Estimates for ideal, clean interfaces

ML-estimated r²SCAN+rVV10 run on hexagonal PtSb (10-11) grown on rhombohedral RbHoSe2 (11-20) (remark: this method failed a lab check: work of separation) finished: work of separation = 1.05 J/m²
ML-estimated r²SCAN+rVV10 run on tetragonal ZnGa2Te4 (100) grown on tetragonal MgSiAs2 (101) finished: work of separation = 0.54 J/m²
ML-estimated r²SCAN+rVV10 run on Re-terminated rhenium diboride-structured ReB2 (0001) covered by Rh (111) (remark: this method has passed no lab check, and failed one on pairs that react) finished: work of separation = 5.39 J/m²
ML-estimated r²SCAN+rVV10 run on Fm-3m Ca(111) on P-3m1 CaMg2As2(10-11) (remark: this method failed a lab check: work of separation) finished: work of separation = 0.8 J/m²
ML-estimated r²SCAN+rVV10 run on orthorhombic CrB4 (001) grown on trigonal CaMg2Bi2 (0001) (remark: this method failed a lab check: work of separation) finished: work of separation = 1.6 J/m²
ML-estimated r²SCAN+rVV10 run on hexagonal Zn (0001) grown on orthorhombic Ag2GeO3 (001) (remark: this method failed a lab check: work of separation) finished: work of separation = 1.78 J/m²
ML-estimated r²SCAN+rVV10 run on orthorhombic IrSi (101) grown on orthorhombic Ga (001) finished: work of separation = 2.12 J/m²
ML-estimated r²SCAN+rVV10 run on cubic HfRu (100) grown on cubic LaSe (100) finished: work of separation = 2.65 J/m²
ML-estimated r²SCAN+rVV10 run on Cmc21 K2Se3(110) on R-3 BaSnF6(11-20) finished: work of separation = 0.3 J/m²
ML-estimated r²SCAN+rVV10 run on orthorhombic TiGe2 (001) grown on trigonal PtSe2 (0001) finished: work of separation = 0.83 J/m²
ML-estimated r²SCAN+rVV10 run on cubic LaH2 (111) grown on trigonal TiS2 (0001) (remark: this method failed a lab check: work of separation) finished: work of separation = 2.01 J/m²
ML-estimated r²SCAN+rVV10 run on hexagonal LiPd (0001) grown on orthorhombic Ru2Si (100) finished: work of separation = 3.31 J/m²
ML-estimated r²SCAN+rVV10 run on cubic TiN (100) grown on orthorhombic Ru2Si (001) finished: work of separation = 2.5 J/m²
ML-estimated r²SCAN+rVV10 run on cubic Pd (111) grown on cubic BaMoO3 (111) finished: work of separation = 3.73 J/m²
ML-estimated r²SCAN+rVV10 run on Fd-3m NdPt2(100) on R-3c LaCuO3(01-12) finished: work of separation = 5.52 J/m²
ML-estimated r²SCAN+rVV10 run on cubic GdSb (100) grown on tetragonal Ag2BaGeS4 (001) (remark: this method failed a lab check: work of separation) finished: work of separation = 0.93 J/m²
ML-estimated r²SCAN+rVV10 run on cubic MgCu2 (100) grown on cubic FeNi3 (100) finished: work of separation = 3.69 J/m²
ML-estimated r²SCAN+rVV10 run on hexagonal WSe2 (0001) grown on tetragonal Ca4Bi2O (001) finished: work of separation = 0.39 J/m²
ML-estimated r²SCAN+rVV10 run on monoclinic Sr2Ru3O10 (100) grown on cubic ZrIr3 (100) finished: work of separation = 2.75 J/m²
ML-estimated r²SCAN+rVV10 run on cubic PdGa (100) grown on cubic V (110) finished: work of separation = 3.67 J/m²
ML-estimated r²SCAN+rVV10 run on tetragonal TaO2 (100) grown on rhombohedral RbTbSe2 (10-14) (remark: this method failed a lab check: work of separation) finished: work of separation = 0.61 J/m²
ML-estimated r²SCAN+rVV10 run on tetragonal CuAu (101) grown on cubic KBr (100) (remark: this method failed a lab check: work of separation) finished: work of separation = 0.45 J/m²
ML-estimated r²SCAN+rVV10 run on hexagonal Ti2InN (0001) grown on hexagonal Na3As (0001) (remark: this method failed a lab check: work of separation) finished: work of separation = 1.21 J/m²
ML-estimated r²SCAN+rVV10 run on trigonal TiTe2 (0001) grown on cubic PbS (111) (remark: this method failed a lab check: work of separation) finished: work of separation = 0.28 J/m²